3C-SiC/Ru0.5B0.5O1.5N0.17 interface by ML-r2SCAN with hybrid band edges (remark: a learned potential made the glass; this method failed a lab check) → electron barrier height 1.1 eV